Surrogate-model predictions

## GaN in P63mc, Ge atom at an interstitial site with charge 0, wurtzite
ML-r2SCAN results
diffusion barrier: 1.08 eV

## ZrN in Fm-3m, Bi migration by the vacancy mechanism, rock-salt, on N's site, paired with a vacancy of N
ML-estimated r2SCAN results
activation energy for migration: 3.92 eV

## BeO in P63mc, diffusing Mo interstitials in charge state 0, wurtzite
estimated r2SCAN results
activation energy for migration: 2.02 eV

## ZrO2 in P21/c, migration of interstitial Mn, monoclinic, charge +4
ML-predicted r2SCAN results
migration barrier: 2.47 eV